According to ML-r²SCAN, Ca2NbN3 [#160] has a bulk modulus of 115 GPa. According to ML-r²SCAN, Gd2ScMnCo2Ni3S3 [R-3m] has a shear modulus of 55 GPa. According to ML-r²SCAN with HSE06's shift, amorphous Hf82N18 oxide (remark: a learned potential made the glass; this method failed a lab check) has a predicted Tauc gap of 4.43 eV. At the ML-r²SCAN+rVV10 with HSE06 band edges level, the In(001)–ML SnO interface (remark: this method failed a lab check) shows an electron barrier of 1.67 eV. According to ML-r²SCAN+rVV10, Fd-3m C(100) with a Pm-3m PdCu3(100) overlayer (remark: this method failed a lab check) has a work of separation of 3.90 J/m². At the ML-r²SCAN level, Cu with Tc in solid solution (650 K) shows a free energy of segregation to grain boundaries of -0.30 eV. According to ML-r²SCAN0, K3NO4 [#62] has a static permittivity of 6.6. According to ML-r²SCAN+rVV10, I-42d AgInS2(101) with a Fm-3m HfO2(111) overlayer (remark: this method failed a lab check) has a work of separation of 0.71 J/m². According to an ML model of the study of adsorption in HSE06+D4 (starting from r²SCAN's structures), the (211) surface of Pd3CuAl4 [#229] has an adsorption energy of CH3 by HSE06+D4 of 0.40 eV. According to ML-r²SCAN+rVV10 with HSE06 band edges, P-3m1 CaMg2Bi2(0001) with a R-3m Bi2Te3(0001) overlayer has a valence offset (film less substrate) of -1.59 eV. According to ML-r²SCAN, TiZn3 on Cd2SeTe(110) has an interface energy of 0.55 J/m². According to ML-HSE06 with spin–orbit coupling, In0.625Ga0.375As/Al0.4375Ga0.5625As on InP(001) (remark: this method failed a lab check) has a hole barrier from the first layer into the second of 0.10 eV. At the ML-r²SCAN+D4 level, GdBiAsPO6 [#198] (remark: without LO-TO splitting) shows a top optical phonon of 1050 cm-1. According to ML-r²SCAN+rVV10, Fm-3m Cs2GeF6(110) on R32 Ni3Se2(10-11) (remark: this method failed a lab check) has a work of separation of 0.26 J/m². According to ML-HSE06, Sc2Ti3O8I2 [#60] has a predicted band gap of 2.81 eV. According to ML-r²SCAN, Ag4NiF10 [#87] has a predicted band gap of 0.05 eV.